Approximate values from a learned model for known or invented materials (not first-principles results)

We ran ML-r2SCAN shifted to the HSE06 gap on AgTcF6 (R-3) and found that its refractive index for 589 nm light polarised normal to the c axis is 1.5. We ran ML-DFT-r2SCAN on Y5NiPt4 (P4/mmm) and found that its 12 component of the elastic stiffness tensor in Voigt notation is 84 GPa.